Machine-learning estimates for known or invented materials.

triclinic C14H15As3 in P-1
functional: ML-r2SCAN+rVV10
formation energy: 0.03 eV/atom

amorphous Fe75B16Co9
functional: ML-DFT-r2SCAN
remark: a learned potential made the glass; the modulus is about 15% above a fully relaxed glass's
Young's modulus: 168 GPa

rhombohedral Mg3ZnO4 in R-3m
functional: ML-DFT-r2SCAN
remark: without LO-TO splitting
highest zone-center phonon: 622 cm-1

Sr4AuAsS2 in Pnma, As on S's site
functional: ML-DD-RSH-CAM
remark: further charges may be stable
transition level above valence band (+1/0): 0.14 eV

glassy Zn0.71Te0.19In0.05Si0.05O1.265
functional: ML-DFT-r2SCAN
remark: a learned potential made the glass
static dielectric constant: 13.7

glassy ZrHfOxNy (Zr:Hf = 94:6, O:N = 92:8)
functional: ML-r2SCAN+rVV10
remark: a learned potential made the glass
Young's modulus: 144 GPa

ZrRh3/GaN (0001) interface
functional: ML-DFT-r2SCAN
interface energy: 1.26 J/m²

melt-quenched amorphous Co0.7Ti0.19B0.11
functional: ML-DFT-r2SCAN
remark: a learned potential made the glass
density: 7.67 g/cm³

orthorhombic FeTe2 in Pnnm, Mn(Te)
functional: ML-r2SCAN with HSE06 band edges
remark: further charges may be stable
transition level above valence band (0/-1): 0.49 eV

monoclinic Pd2AgF8 in C2/m
functional: ML-r2SCAN+rVV10
shear modulus: 16.6 GPa

glassy SiAlZrOxNy (Si:Al:Zr = 48:37:15, O:N = 45:55)
functional: ML-DFT-r2SCAN
remark: a learned potential made the glass
static dielectric constant: 10.7

monoclinic KV(SeO4)2 in C2/m
functional: ML-r2SCAN+U
remark: without LO-TO splitting
highest zone-center phonon: 981 cm-1

Ba2Be3Ag6SO13 in R-3, O migration by the vacancy mechanism, charge: -2, path: the easiest
functional: ML-r2SCAN on a learned potential's paths
migration barrier: 0.98 eV

Pt (111) on M′-fergusonite-type YTaO4 (010)
functional: ML-r2SCAN+rVV10 with HSE06 band edges
electron barrier: 1.93 eV

In0.4375Al0.5625As0.625Sb0.375/In0.6875Al0.3125As0.625P0.375 heterostructure grown on InSb(001)
functional: ML-HSE06 + SOC
remark: this method failed a lab check
electron barrier from the first layer into the second: -0.29 eV

glassy Sn0.16Ge0.11Si0.73
functional: ML-r2SCAN with HSE06's shift
remark: a learned potential made the glass; this method failed a lab check
predicted Tauc gap: 0.89 eV